Estimated by a model fitted to DFT

* monoclinic HfO2, defect pair of a Na atom occupying a Hf lattice site and a F atom occupying an O lattice site: estimated HSE06 binding energy of the complex (Fermi energy at the conduction band edge, > 0 is attractive) 1.21 eV